Estimated by a model fitted to DFT

surrogate r2SCAN+rVV10 gives NbSb2(20-1) [C2/m] on IrGe(001) [Pnma] a work of separation of 1.79 J/m². surrogate r2SCAN+rVV10 predicts that K(111) [Im-3m] on Ga(100) [Cmce] has a work of separation of 1.21 J/m². surrogate r2SCAN+rVV10 predicts that P4/mmm TaRu(110) on R-3m AgInO2(01-12) (remark: this method failed a lab check: work of separation) has a work of separation of 3.25 J/m². surrogate r2SCAN+rVV10 predicts that BaHBr(001) [P4/nmm] on ScAuSn(100) [F-43m] has a work of separation of 0.8 J/m². surrogate r2SCAN+rVV10 gives LaGa2(10-11) [P6/mmm] on ZnSnP2(101) [I-42d] (remark: this method failed a lab check: work of separation) a work of separation of 1.45 J/m². surrogate r2SCAN+rVV10 gives LaPb3(100) [Pm-3m] on ScNbO4(010) [P2/c] (remark: this method failed a lab check: work of separation) a work of separation of 1.21 J/m². surrogate r2SCAN+rVV10 predicts that ZnTe(110) [F-43m] on CdSnP2(101) [I-42d] has a work of separation of 0.62 J/m². surrogate r2SCAN+rVV10 gives HfB12(100) [Fm-3m] on LaTe(100) [Fm-3m] a work of separation of 2 J/m². surrogate r2SCAN+rVV10 gives ScSe(100) [Fm-3m] on LaSF(001) [P4/nmm] (remark: this method failed a lab check: work of separation) a work of separation of 1.6 J/m². surrogate r2SCAN+rVV10 predicts that Zn(10-10) [P63/mmc] on Ra(100) [Im-3m] has a work of separation of 1.05 J/m². surrogate r2SCAN+rVV10 gives Rh(111) [Fm-3m] on VS4(11-1) [C2/c] (remark: this method failed a lab check: work of separation) a work of separation of 1.99 J/m². surrogate r2SCAN+rVV10 predicts that RuAl(110)/molybdenum disilicide-structured WSi2(101) (remark: this method has passed no lab check, and failed one on pairs that react) has a work of separation of 4.03 J/m². surrogate r2SCAN+rVV10 gives HfSi2(010) [Cmcm] on TmAu(100) [Pm-3m] a work of separation of 3.72 J/m². surrogate r2SCAN+rVV10 predicts that R-3m RbSmS2(10-14) on Fm-3m SrF2(110) has a work of separation of 0.73 J/m². surrogate r2SCAN+rVV10 predicts that P63/mmc PdTe(10-10) on P4/mmm MnPt(001) has a work of separation of 2.3 J/m². surrogate r2SCAN+rVV10 predicts that Li2Se(110) [Fm-3m] on TaRuSb(100) [F-43m] has a work of separation of 0.92 J/m². surrogate r2SCAN+rVV10 predicts that I-42d MgSiAs2(110) on P4bm Ba2TiSi2O8(100) has a work of separation of 1.06 J/m². surrogate r2SCAN+rVV10 predicts that TaNi3(100) [Pmmn] on CaPtF6(01-12) [R-3] (remark: this method failed a lab check: work of separation) has a work of separation of 1.78 J/m². surrogate r2SCAN+rVV10 predicts that Mo(111) [Im-3m] on NaHoS2(0001) [R-3m] (remark: this method failed a lab check: work of separation) has a work of separation of 1.37 J/m². surrogate r2SCAN+rVV10 predicts that P-3m1 CaMg2N2(0001) on Fm-3m LiCl(100) has a work of separation of 0.36 J/m². surrogate r2SCAN+rVV10 gives Imm2 Cu2GeTe3(010) on C2/m Al2O3(100) (remark: this method failed a lab check: work of separation) a work of separation of 0.3 J/m². surrogate r2SCAN+rVV10 predicts that Fm-3m SrF2(110) on P-4m2 Ga2AsP(112) [zincblende (110)] has a work of separation of 0.74 J/m². surrogate r2SCAN+rVV10 predicts that Mo(110)/MnP-structured NiSi(210) (remark: this method has passed no lab check, and failed one on pairs that react) has a work of separation of 4.01 J/m². surrogate r2SCAN+rVV10 predicts that HfIr3(100) [Pm-3m] on MnIr(101) [P4/mmm] has a work of separation of 5.28 J/m². surrogate r2SCAN+rVV10 gives Fm-3m Al(110) on F-43m HfPdSn(110) (remark: this method failed a lab check: work of separation) a work of separation of 2.23 J/m². surrogate r2SCAN+rVV10 gives Sr3GaN3(0001) [P63/m] on PbTi3O7(101) [P21/m] a work of separation of 1.44 J/m². surrogate r2SCAN+rVV10 predicts that Lu(0001) [P63/mmc] on ZrRh3(111) [Pm-3m] has a work of separation of 4.23 J/m². surrogate r2SCAN+rVV10 predicts that Pbcn W2C(010) on Pm-3m HoRh(110) has a work of separation of 3.84 J/m². surrogate r2SCAN+rVV10 gives Y2C(10-14) [R-3m] on ErNiSb(110) [F-43m] (remark: this method failed a lab check: work of separation) a work of separation of 1.94 J/m². surrogate r2SCAN+rVV10 predicts that Cu(100) [Fm-3m] on Tc(0001) [P63/mmc] has a work of separation of 3.92 J/m². surrogate r2SCAN+rVV10 gives Pt(001)/TiO2-ended cubic perovskite-structured BaTiO3(001) (remark: this method failed a lab check: a work of adhesion's change between two substrates) a work of separation of 1.49 J/m². surrogate r2SCAN+rVV10 predicts that Fm-3m TaN(100) on Fm-3m CoO(100) (remark: this method failed a lab check: work of separation) has a work of separation of 2.27 J/m².